Estimates from a network trained on simulations for known or invented materials (not first-principles results):

Compound  Space group  Method  Predicted band gap [eV]
YCu2ZnGa  Imm2  ML-r²SCAN  0.00